Approximate values: calculated results with some random noise added.

[approximate DFT-HSE06] The migration barrier (in all three dimensions) for interstitial Zr (Zr_i) diffusion in bixbyite scandia (+2 charge state) is 1.92 eV.
The approximate DFT-HSE06 prediction for the valence band offset (In0.5Al0.5As less InP) of the interface of In0.5Al0.5As on InP(001) is 0.00 eV.
For Pb dissolved in Cu at 700 K, we find the approximate DFT-r2SCAN free energy of segregation to grain boundaries to be about -0.97 eV.
Turning to boron substituted for aluminum or indium at the interface between In0.5Al0.5As and the InP(001) substrate (areal density 1.43 × 10¹⁴ cm⁻²), the approximate DFT-HSE06 segregation energy (from the interior of In0.5Al0.5As) amounts to about -0.2 eV.
Going by approximate r2SCAN+rVV10 with HSE06 band edges, the electron barrier from the lower sheet into the upper for a vertical PtTeS/arsenene heterostructure of monolayers should be about -1.5 eV.
The transition level above valence band (+1/0) obtained with approximate PBE0 for the Zn–Si complex (Zn_In–Si_In) in bixbyite indium(III) oxide is 1.37 eV.
Going by approximate DFT-HSE06, the binding energy (positive if they attract) (between neutral defects) for the vacancy–Ge complex (V_Al–Ge_Al) in sapphire (aluminum oxide) (remark: Ge_Al–v_Al can rearrange into a lower defect; v_Al can rearrange into a lower defect) should be 5.97 eV.
The solute-vacancy binding energy (positive if they attract) obtained with approximate DFT-r2SCAN for vacancy-assisted diffusion of substitutional Ti on Rh sites in fcc rhodium metal is -0.1 eV.
With approximate r2SCAN (Ansatz, unrelaxed, k points: 2), the segregation energy from the bulk for the gallium dopant replacing silicon at site 2 of atomic plane 3 (coordinated by 4 Si) at the interface between silicon and amorphous Ti0.50Si0.50, sample 1 is about -0.36 eV.
The approximate r2SCAN+rVV10 with HSE06 band edges functional places the valence offset (film less substrate) for Fm-3m BaSe (100) with a Pnma TlF3 (010) overlayer at about -3.47 eV.
Approximate PBE0 puts the transition level above valence band (+2/+1) for the Mg–Be complex (Mg_B–Be_B) in hexagonal boron nitride (remark: Be_B–Mg_B(+2) can rearrange into a lower defect; the host may rearrange around Be_B–Mg_B(+1)) at about 0.64 eV.
The approximate r2SCAN+rVV10 with HSE06 band edges value of the electron barrier from the lower sheet into the upper for a vertical WSe2/In2Se3-oct heterostructure of monolayers (remark: unreliable, as it has next to no gap) is 1.3 eV.
